Estimates for ideal, clean interfaces

cubic SrO(100) on top of monoclinic LuNbO4(010) was studied in ML-estimated r2SCAN+rVV10, where its work of separation W_sep equals 0.74 J m⁻².
Within ML-estimated r2SCAN+rVV10, Fm-3m Cu(111) on Pm-3m TmMg(110) is found to have a work of separation W_sep of 2.97 J m⁻².
cubic ZnSe(110) on top of orthorhombic ThS2(100) was studied in ML-estimated r2SCAN+rVV10, where its work of separation W_sep equals 0.39 J m⁻².
rhombohedral CaCN2(01-12) on top of cubic CuCl(110) was studied in ML-estimated r2SCAN+rVV10, where its work of separation W_sep equals 0.91 J m⁻².
Within ML-estimated r2SCAN+rVV10, rhombohedral Sr2NI(10-14) on top of delafossite CuCrO2(1-102) is found to have a work of separation W_sep of 0.9 J m⁻².
cubic YP(100) on top of cubic MgSe2(100) was studied in ML-estimated r2SCAN+rVV10 (remark: this method failed a lab check: work of separation), where its work of separation W_sep equals 0.72 J m⁻².
I-42d CdGeAs2(101) on C2/m Ga2O3(100) was studied in ML-estimated r2SCAN+rVV10, where its work of separation W_sep equals 0.35 J m⁻².
Pm-3m ZrRh3(100) on P213 CoSi(100) was studied in ML-estimated r2SCAN+rVV10, where its work of separation W_sep equals 4.28 J m⁻².
Within ML-estimated r2SCAN+rVV10, monoclinic Pt5Se4(001) on top of hexagonal Pd2Si(10-10) is found to have a work of separation W_sep of 2.03 J m⁻².
Within ML-estimated r2SCAN+rVV10, orthorhombic Pd3B(110) on top of δ-Ni2Si(001) is found to have a work of separation W_sep of 3.53 J m⁻².
cubic TiN(100) on top of tetragonal FePt(100) was studied in ML-estimated r2SCAN+rVV10, where its work of separation W_sep equals 2.61 J m⁻².
Within ML-estimated r2SCAN+rVV10, P-6m2 MoC(11-20) on I4/mmm TiGa3(101) is found to have a work of separation W_sep of 3.68 J m⁻².
hexagonal Ru(0001) on top of perovskite Ti3AlC(111) was studied in ML-estimated r2SCAN+rVV10, where its work of separation W_sep equals 5.33 J m⁻².
Within ML-estimated r2SCAN+rVV10, hexagonal NbN(10-12) on top of tetragonal CuAl2(110) is found to have a work of separation W_sep of 3.25 J m⁻².
orthorhombic Ti9Se2(010) on top of hexagonal Ru(0001) was studied in ML-estimated r2SCAN+rVV10, where its work of separation W_sep equals 3.55 J m⁻².
Within ML-estimated r2SCAN+rVV10, cubic AcH2(110) on top of bcc Li(111) is found to have a work of separation W_sep of 1.04 J m⁻².